The numbers that follow are not calculations or measurements: all are machine-learned estimates of what the specified method would give. Some random noise has been added.

Based on estimated r2SCAN, the relaxed separation energy per unit area for ZrO2-ended BaZrO3(001) (cubic perovskite structure) covered first with F at 5.7 atoms per nm² and then with Ta(110) (remark: not checked against measurements) is estimated at 1.1 J/m².
In the estimated r2SCAN description of one Hf atom in an interstitial position at the interface between Rh2Sn and Si(111) (remark: an idealized interface), the segregation energy per dopant atom is -2.3 eV.
With exchange and correlation described by estimated r2SCAN, the impurity-modified work of separation for Rh(001) in contact with rutile-type SnO2(110) across an interface containing 0.38 ML of Mg (remark: not checked against measurements) is 1.8 J/m2.
[estimated HSE06] The interstitial trapping energy (energy before capture minus energy after, neutral charge states throughout) for the Cr interstitial attached to the Sb2V cluster in Ge (Fd-3m) is 2.2 eV.
The value we adopt for the estimated r2SCAN relaxed separation energy per unit area of the Ru(0001)/rock salt-type TaN(001) interface after the addition of an amount of H equivalent to 0.13 ML (remark: not checked against measurements) is about 3.1 J/m2.
In this work, the neutral-pair binding energy (positive when the pair is more stable than its separate neutral parts) for a pair of adjacent defects in In0.5Ga0.5As, with In and Ga in alternate (001) planes (the real alloy is mostly random) comprising an interstitial Hf atom and substitutional Na on the In site at the estimated HSE06 level is 2.2 eV.
The value we adopt for the estimated HSE06 neutral-pair binding energy (positive when the pair is more stable than its separate neutral parts) of Sr substituting for Mo and one Ni atom adsorbed on the sheet side by side in monolayer MoSe2 is 2.0 eV.
For the 1NN complex of Nb on the Zn sublattice with Mg at a site normally held by Zn in zinc-blende ZnTe, the neutral binding energy (referenced to the two isolated neutral defects, positive if pairing is favoured) at the estimated HSE06 level of theory is 0.60 eV.
Applied to the Nb_i defect at the SiGe(001) face beneath a layer of Mo (remark: an idealized interface), estimated r2SCAN gives the interfacial segregation energy as -2.77 eV.
For the S adatom adjacent to an adsorbed Nb atom in monolayer MoSe2, we find the estimated HSE06 pairing energy (isolated neutral defects minus neutral pair, positive if bound) to be 2.9 eV.
At the estimated r2SCAN level, the segregation energy (best interface site versus semiconductor bulk, negative values favour pile-up) for the Fe interstitial at the boundary between Si(001) and a film of amorphous Nb2O5 (remark: an idealized interface; a learned potential made the glass) is about -0.8 eV.
When the amorphous Zr0.6Tm0.4O1.54N0.17/Si(001) heterointerface hosting As at a site normally held by Si (remark: an idealized interface; a learned potential made the glass) is treated with estimated r2SCAN, the interface segregation energy is -1.4 eV.
For the work of separation for the Zn(0001)/antifluorite-type Li2O(110) boundary decorated with N impurities at 3.4e14 cm⁻² (remark: not checked against measurements), the estimated r2SCAN value is 1.0 J/m2.
